AgTiO2Br [Ima2]
functional: ML-r²SCAN
electronic permittivity by r2SCAN: 6.10

ScMn3Fe9Cu5O28 [P-1]
functional: ML-r²SCAN
shear modulus: 76 GPa

RbCuMnSe2 [I-4m2], (100) surface, from the bulk band edges
functional: ML-HSE
ionization potential: 4.83 eV

monolayer PtTe2 in contact with IrO2 (110)
functional: ML-r2SCAN+rVV10
unrelaxed work of separation: 1.19 J/m²